Al2Cu5Sc [C2, #5] by ML-r²SCAN → shear modulus 51 GPa
Ni2Pd5Zn [I4/mmm, #139], (114) face by ML-r²SCAN → surface energy 1.5 J m⁻²
a-Zr0.86Zn0.14O1.86 by ML-r²SCAN with HSE06's shift (remark: a learned potential made the glass; this method failed a lab check) → estimated Tauc gap 5.1 eV
GaS5ScSr2 [Cmc21, #36] by an ML model of an optimally tuned hybrid with spin-orbit coupling → estimated electronic band gap 3.5 eV
K2S7Sb4 [C2/c, #15] by ML-r²SCAN+rVV10 (remark: without LO-TO splitting) → top zone-centre optical mode 357 1/cm
film of Ag2ZnSnS4 (001) on MoSe2 (0001) by ML-r²SCAN+rVV10 with HSE06 band edges → ΔEv (Ag2ZnSnS4 relative to MoSe2) 0.2 eV
R-3m RbErO2(10-14) on P4132 Nb3Al2C(100) by ML-r²SCAN+rVV10 (remark: this method failed a lab check) → interface separation energy 1.7 J m⁻²
a-Ge0.54La0.24Si0.22O1.88 by ML-r²SCAN+rVV10 (remark: a learned potential made the glass) → Young's modulus E 66 GPa
Br4F2RuTl2 [C2/m, #12] by ML-HSE06 → estimated electronic band gap 1.6 eV
amorphous La34Se52S14 by ML-r²SCAN+rVV10 (remark: a learned potential made the glass) → energy of formation from the elements -1.8 eV/atom
O4WZn2 [C2/c, #15], Cl-for-O substitution by ML-HSE06 (remark: further charges may be stable) → (+/0) donor level above the valence band 0.7 eV
B3BaO9W [Pmn21, #31] by ML-r²SCAN+rVV10 → shear modulus 31 GPa